Predictions of a model fitted to DFT for known or invented materials:

ML-r2SCAN run on CsCl-type SmRh, (111) slab finished: workfunction = 3.2 eV
ML-r2SCAN run on Al1 Au2 Ir2 Mn1 (space group P4mm, #99) finished: ωp = 4.1 eV
ML-r2SCAN run on Bi1 Cr4 Fe1 O1 (space group Cmcm, #63) finished: ωp = 2.0 eV
ML-r2SCAN with HSE06 band edges run on Zr2Ag/CdS(000-1) interface (remark: this method failed a lab check) finished: Ec − EF at the interface = 0.2 eV